Pd(111) on TiO2-ended SrTiO3(001) (cubic perovskite structure) was studied in ML-r²SCAN+rVV10 with HSE06 band edges, where its ΦBn equals 0.79 eV.
AgMg(110) on Sc2Si2O7(111) (thortveitite structure) was studied in ML-r²SCAN+rVV10 with HSE06 band edges, where its ΦBn equals 1.51 eV.
Co(0001)/Ta2O5(111) was studied in ML-r²SCAN+rVV10 with HSE06 band edges, where its ΦBn equals 1.12 eV.
Within ML-r²SCAN+rVV10 with HSE06 band edges, Pt(001)/La-terminated La2SiO5(010) is found to have a ΦBn of 3.33 eV.
Co(0001)/GaPO4(01−12) was studied in ML-r²SCAN+rVV10 with HSE06 band edges, where its ΦBn equals 2.60 eV.
Pd(001)/rutile-type GeO2(100) was studied in ML-r²SCAN+rVV10 with HSE06 band edges, where its ΦBn equals 0.01 eV.
Cr(110)/KBr(001) was studied in ML-r²SCAN+rVV10 with HSE06 band edges, where its ΦBn equals 1.41 eV.
Within ML-r²SCAN+rVV10 with HSE06 band edges, Cu(001)/YTaO4(010) is found to have a ΦBn of 1.03 eV.
Ir(111)/KCl(001) was studied in ML-r²SCAN+rVV10 with HSE06 band edges, where its ΦBn equals 3.60 eV.
Ce(111) on Si-ended La2SiO5(010) (X1 oxyorthosilicate structure) was studied in ML-r²SCAN+rVV10 with HSE06 band edges, where its ΦBn equals 1.32 eV.
CuAu(101)/BaO(110) was studied in ML-r²SCAN+rVV10 with HSE06 band edges, where its ΦBn equals 1.22 eV.
Within ML-r²SCAN+rVV10 with HSE06 band edges, Pt3Sn(111)/MgAl2O4(001) is found to have a ΦBn of 3.86 eV.